Estimates, from a fitted model

ML-estimated fundamental gap [eV]
CuGeSe2 1.25
Co0.98Ba0.02GeO3 (P4mm) 3.15
cubic K2NaYF6 9.95
K4Ge2Te6WS2 1.06
CuNd1.5La0.5S4 1.78
Sr0.99Dy0.01Se 4.00
orthorhombic RbNdZnTe3 (Cmcm) 1.75
Ge0.2Sn0.8S 1.28
Co2Ge0.8Si0.2O4 3.37
K7Eu3Co2Si3Se16 1.50
Ba3MgIrO6 0.88
ordered Li1.75Rb0.25S 4.13
Co0.76Zn0.24Fe2O4 1.78
SrNiPt3O8 1.87
IrIn3As3 0.51
Yb3Al4.25Ga0.75O12 4.02